Learned estimates of DFT results (not calculations).

## Sc(0001)/KCl(001) (rock salt structure)
ML-r2SCAN+rVV10 with HSE06 band edges results
Schottky barrier Φn: 1.1 eV

## Ru(0001)/Ta3N5(110) (pseudobrookite structure)
ML-r2SCAN+rVV10 with HSE06 band edges results
Schottky barrier Φn: 0.6 eV

## Pt(001)/CeO2(111) (fluorite structure)
ML-r2SCAN+rVV10 with HSE06 band edges results
Schottky barrier Φn: 1.0 eV

## Sb(0001)/MgO(001) (rock salt structure)
ML-r2SCAN+rVV10 with HSE06 band edges results
Schottky barrier Φn: 4.5 eV

## Be(0001)/KCl(001) (rock salt structure)
ML-r2SCAN+rVV10 with HSE06 band edges results
Schottky barrier Φn: 4.4 eV

## Ta(110) on LiF(110) (rock salt structure)
ML-r2SCAN+rVV10 with HSE06 band edges results
Schottky barrier Φn: 4.9 eV

## Pt3Sn(111)/La2SiO5(−101) (X1 oxyorthosilicate structure)
ML-r2SCAN+rVV10 with HSE06 band edges results
Schottky barrier Φn: 3.5 eV

## AgMg(110)/TiO2(101) (anatase structure)
ML-r2SCAN+rVV10 with HSE06 band edges results
Schottky barrier Φn: 0.1 eV

## Pt(001)/BaO-terminated BaTiO3(001) (cubic perovskite structure)
ML-r2SCAN+rVV10 with HSE06 band edges results
Schottky barrier Φn: 1.9 eV

## Zn(0001)/ZnAl2O4(001) (spinel structure)
ML-r2SCAN+rVV10 with HSE06 band edges results
Schottky barrier Φn: 2.4 eV

## Ni(001)/LiTaO3(10−10) (lithium niobate structure)
ML-r2SCAN+rVV10 with HSE06 band edges results
Schottky barrier Φn: 1.5 eV

## Na(110)/TiO2-terminated BaTiO3(001) (cubic perovskite structure)
ML-r2SCAN+rVV10 with HSE06 band edges results
Schottky barrier Φn: -0.3 eV

## Nb(110)/GeO2(110) (rutile structure)
ML-r2SCAN+rVV10 with HSE06 band edges results
Schottky barrier Φn: 0.5 eV

## Ir(111)/PbWO4(101) (scheelite structure)
ML-r2SCAN+rVV10 with HSE06 band edges results
Schottky barrier Φn: 2.4 eV

## Cu3Au(111) on NaF(110) (rock salt structure)
ML-r2SCAN+rVV10 with HSE06 band edges results
Schottky barrier Φn: 3.7 eV

## Pb(001)/Sn-terminated SrSnO3(010) (orthorhombic perovskite structure)
ML-r2SCAN+rVV10 with HSE06 band edges results
Schottky barrier Φn: 0.7 eV

## In(101) on ZnWO4(010) (wolframite structure)
ML-r2SCAN+rVV10 with HSE06 band edges results
Schottky barrier Φn: 0.4 eV

## Al3Sc(111)/Al2O3(100) (β-gallia structure)
ML-r2SCAN+rVV10 with HSE06 band edges results
Schottky barrier Φn: 2.6 eV

## CuPd(110) on Sr-ended SrHfO3(010) (orthorhombic perovskite structure)
ML-r2SCAN+rVV10 with HSE06 band edges results
Schottky barrier Φn: 3.0 eV

## Mg(0001)/Sr-terminated SrZrO3(010) (orthorhombic perovskite structure)
ML-r2SCAN+rVV10 with HSE06 band edges results
Schottky barrier Φn: 1.1 eV

## Ru(0001)/KMgF3(110) (cubic perovskite structure)
ML-r2SCAN+rVV10 with HSE06 band edges results
Schottky barrier Φn: 3.6 eV

## CuPd(110)/HfO2(110) (polar orthorhombic hafnia structure)
ML-r2SCAN+rVV10 with HSE06 band edges results
Schottky barrier Φn: 3.2 eV

## Cu3Au(111)/In2O3(110) (bixbyite structure)
ML-r2SCAN+rVV10 with HSE06 band edges results
Schottky barrier Φn: 0.1 eV

## Bi(0001)/SrMoO4(001) (scheelite structure)
ML-r2SCAN+rVV10 with HSE06 band edges results
Schottky barrier Φn: 1.1 eV